ML-r²SCAN+rVV10 predicts that SrY2Si3O10 (P3) has a heat of formation of -3.44 eV atom⁻¹. ML-hybrid DFT (HSE06) predicts that Cs2BaTa2O7 (I4/mmm) has a static dielectric constant of 37.2. ML-DFT (r2SCAN) gives amorphous N70Si21Ta9 oxynitride with 77% N (remark: a learned potential made the glass) an ε(0) of 7.11. ML-DFT (r2SCAN) predicts that amorphous 64.9HfO2–29.1La2O3–6.1Al2O3 (mol%) (remark: a learned potential made the glass) has an ε(0) of 21.0. ML-r²SCAN+rVV10 with HSE06 band edges gives the In(101)/ZrSe3 monolayer junction (remark: this method failed a lab check) an Ec − EF at the interface of 0.36 eV. ML-DFT (r2SCAN) gives YMn6Ge6 (Immm) a modulus of elasticity in shear of 84 GPa. ML-DFT (r2SCAN) predicts that K solute in Ni at 550 K has a grain-boundary segregation free energy ΔG_seg of -2.01 eV. ML-DFT (r2SCAN) gives PtZn/HfSiO4 (remark: a learned potential made the glass; this method failed a lab check) an effective work function of the metal on the dielectric of 4.42 eV. ML-DFT (r2SCAN) gives Ti2ZrO6 (P42/mnm) an electronic part of the relative permittivity at the r²SCAN level of 6.04. ML-r²SCAN with HSE06 band edges predicts that the point defect H_i in Bi(BF4)3 (P63/m) (under the most favorable growth conditions for the defect) (remark: further charges may be stable) has a defect formation energy with EF halfway between the VBM and CBM of 0.62 eV. ML-r²SCAN+U predicts that ZnV2Se4 (Imma) (remark: without LO-TO splitting) has a highest optical phonon frequency at Γ of 298 cm⁻¹. ML-DFT (r2SCAN) predicts that La3Cu9In2 (Immm) has a predicted energy band gap of 0.00 eV. ML-DFT (r2SCAN) predicts that Ag2TaSbO6 (R-3) has an electronic part of the relative permittivity at the r²SCAN level of 5.15. ML-r²SCAN+U predicts that copper tungstate (C2/c) has a hole effective mass mh* of 4.6 m0. ML-DFT (r2SCAN) predicts that the (0001) surface of Sc5Ti3 (P63/mcm) has a surface formation energy of 1.38 J/m2. ML-r²SCAN with HSE06's shift gives amorphous 81SiO2–10.1B2O3–8.9Y2O3 (mol%) (remark: a learned potential made the glass; this method failed a lab check) a predicted Eg (Tauc) of 6.78 eV. ML-hybrid DFT (HSE06) predicts that Cs3Ba3La2NdTe3O18 (C2) (remark: 4f levels left out) has a predicted energy band gap of 4.63 eV. ML-r²SCAN+rVV10 gives a (21-30) slab of MgV2Se3 (P63/mmc) an ionization potential (IP) of 4.55 eV. ML-r²SCAN+rVV10 predicts that amorphous Ge27Sb10Se63 (remark: a learned potential made the glass) has a formation energy per atom of -0.19 eV atom⁻¹. ML-r²SCAN+U gives Ca2MnZnTe2Se4 (C2/m) a plasma frequency of 2.40 eV. ML-hybrid DFT (HSE06) gives Cs3CaCd2F9 (P-1) a predicted energy band gap of 6.53 eV. ML-DFT (r2SCAN) predicts that ZnSn3GeS3O15 (P3m1) has a modulus of elasticity in shear of 19.2 GPa. ML-hybrid DFT (HSE06) gives Ca2NiO2Br2 (C2/m) a predicted energy band gap of 4.47 eV. ML-DFT-PBEsol predicts that a (0001) slab of Ti2Cl (R-3m) has a work function of 4.19 eV.